Predictions of a model fitted to DFT for possibly hypothetical materials.

Formula	Space group	Functional	Spin polarisation of current [%]
CuRu5Ni6	#71	ML-DFT-r2SCAN	-2
Zr2CrPd	Pm-3m	ML-DFT-r2SCAN	-5